Surrogate-model predictions

estimated r2SCAN+rVV10 gives CoPt (001) deposited on Ho2O2Se (0001) (remark: this method failed a lab check: work of separation) a work of separation of 1.93 J/m².
estimated r2SCAN+rVV10 gives Ti2O3 (0001) deposited on Li3As (10-10) (remark: this method failed a lab check: work of separation) a work of separation of 1.41 J/m².
estimated r2SCAN+rVV10 predicts that P213 FeSi(100) on P4/nmm LaOBr(001) has a work of separation of 0.4 J/m².
estimated r2SCAN+rVV10 gives P4/mmm CuAu(110) on Pbam Ru5Si3(010) a work of separation of 3.15 J/m².
estimated r2SCAN+rVV10 gives VRh3 (111) deposited on TaBO4 (110) (remark: this method failed a lab check: work of separation) a work of separation of 2 J/m².
estimated r2SCAN+rVV10 gives ZrTe3 (001) deposited on Hf5Al3N (10-11) a work of separation of 1.84 J/m².
estimated r2SCAN+rVV10 predicts that NiSb (0001) deposited on TiSi2 (021) (Cmcm) has a work of separation of 3.46 J/m².
estimated r2SCAN+rVV10 gives TmAu (111) deposited on Cu3Al (100) a work of separation of 2.6 J/m².